These calculated values have been blurred a little, so none is exact

Si, substitutional Se atom neighboring a substitutional As atom / approximate DFT-HSE06 (remark: at or just beyond a band edge in HSE06) / transition level below conduction band (+2/+1): 1.05 eV
InGaZnO<sub>4</sub> (P2/m, no. 10), interstitial F atom neighboring an interstitial F atom, alloy in an ordered configuration / approximate DFT-HSE06 / transition level below conduction band (0/-2): 0.87 eV
4H-SiC, B incorporated on the C sublattice / approximate DFT-HSE06 / transition level below conduction band (+1/0): 3.03 eV
quartz (SiO<sub>2</sub>) (P3<sub>2</sub>21, no. 154), Zr incorporated on the Si sublattice neighboring S incorporated on the O sublattice / approximate DFT-HSE06 / transition level below conduction band (0/-1): 0.39 eV